# Neural-network predictions for known or invented materials (not first-principles results)

amorphous Fe$_{0.88}$Co$_{0.04}$B$_{0.08}$ / ML-DFT-r2SCAN (remark: a learned potential made the glass) / mass density: 7.56 g cm⁻³
amorphous Zn73Zr12S11Ga4 oxide / ML-r²SCAN+rVV10 (remark: a learned potential made the glass) / mass density: 5.16 g cm⁻³